Machine-learning estimates, not calculations

formula	method	remark	W_sep [J m-2]
cubic CoAl(110) on tetragonal TiAlN2(001) [rock salt (100)]	estimated r²SCAN+rVV10	-	2.79
P63/mmc Zr(10-10) on Pnnm PtGe2(010)	estimated r²SCAN+rVV10	-	3.35
Fm-3m TiN(100) on P4/mmm FeNi(001)	estimated r²SCAN+rVV10	-	3.02
I4/m Hf5Te4(110) on P-3m1 CaZn2P2(10-11)	estimated r²SCAN+rVV10	this method failed a lab check: work of separation	0.86
trigonal Pr2O2Se(0001) on rhombohedral BaGeF6(11-20)	estimated r²SCAN+rVV10	-	0.71
orthorhombic PbZrO3(001) on cubic CaSe(100)	estimated r²SCAN+rVV10	-	1.43
Fd-3m LaRu2(100) on Pnma CoB(210)	estimated r²SCAN+rVV10	-	3.63
Y2SiO5(−111) with a NiAl(110) overlayer	estimated r²SCAN+rVV10	this method failed a lab check: a work of adhesion's change between two substrates	1.32